Machine-learning estimates, not calculations

Ce(001)/Mo₂C(110) (ζ-Fe2N type)
functional: estimated r²SCAN+rVV10
remark: this method has passed no lab check, and failed one on pairs that react
reversible work per unit area to separate the interface into two free surfaces: 3.9 J m-2

CoSi(100) (P2₁3)/ZrNi₃(0001) (P6₃/mmc) junction
functional: estimated r²SCAN+rVV10
work per unit area to separate the interface into two free surfaces: 4.1 J m-2

WC(101̄1) (P6̄m2)/TiAlN₂(110) (P4/mmm) [rock salt (100)] junction
functional: estimated r²SCAN+rVV10
work per unit area to separate the interface into two free surfaces: 2.5 J m-2

Bi₂TeO₅(100) (Aem2)/SrCN₂(011̄2) (R3̄m) junction
functional: estimated r²SCAN+rVV10
work per unit area to separate the interface into two free surfaces: 0.6 J m-2

BaMoO₃(100) (Pm3̄m)/ZrTe₂(0001) (P3̄m1) junction
functional: estimated r²SCAN+rVV10
work per unit area to separate the interface into two free surfaces: 1 J m-2

ZnF₂(110) (P4₂/mnm)/TiO₂(110) (P4₂/mnm) junction
functional: estimated r²SCAN+rVV10
work per unit area to separate the interface into two free surfaces: 0.4 J m-2

Ba₂NF(011̄2) (R3̄m)/Ca₃SiO(110) (Pnma) junction
functional: estimated r²SCAN+rVV10
work per unit area to separate the interface into two free surfaces: 1.1 J m-2

Pt₂Si(112) (I4/mmm)/NbP(101) (I4₁md) junction
functional: estimated r²SCAN+rVV10
work per unit area to separate the interface into two free surfaces: 2.8 J m-2

Pm-3m NdCd(111) on Fm-3m HfN(100)
functional: estimated r²SCAN+rVV10
work per unit area to separate the interface into two free surfaces: 1.7 J m-2

MgCu₂(100) (Fd3̄m)/Nb₄N₅(001) (I4/m) junction
functional: estimated r²SCAN+rVV10
work per unit area to separate the interface into two free surfaces: 2.2 J m-2

Be(0001) on RuSi(110) (caesium chloride structure)
functional: estimated r²SCAN+rVV10
remark: this method has passed no lab check, and failed one on pairs that react
reversible work per unit area to separate the interface into two free surfaces: 3.2 J m-2

HoAs(100) (Fm3̄m)/RbPrSe₂(101̄4) (R3̄m) junction
functional: estimated r²SCAN+rVV10
remark: this method failed a lab check: work of separation
work per unit area to separate the interface into two free surfaces: 0.7 J m-2

VIr₃(100) (Pm3̄m)/HfB₁₂(100) (Fm3̄m) junction
functional: estimated r²SCAN+rVV10
work per unit area to separate the interface into two free surfaces: 6.4 J m-2

P63/mmc Hf(0001) on Pm-3n Nb3Te(100)
functional: estimated r²SCAN+rVV10
work per unit area to separate the interface into two free surfaces: 4 J m-2

Fm-3m Co(110) on R-3 ZnPdF6(0001)
functional: estimated r²SCAN+rVV10
remark: this method failed a lab check: work of separation
work per unit area to separate the interface into two free surfaces: 3.1 J m-2

HoS(100) (Fm3̄m)/HfMo₂(111) (Fd3̄m) junction
functional: estimated r²SCAN+rVV10
work per unit area to separate the interface into two free surfaces: 2.5 J m-2